| Formula | Method | Remark | Electron barrier [eV] |
|---|---|---|---|
| Nb₃Au(100) [Pm3̄n]/Cu₂ZnSnS₄(100) [I4̄] interface | ML-r2SCAN+rVV10 with HSE06 band edges | this method failed a lab check | 0.44 |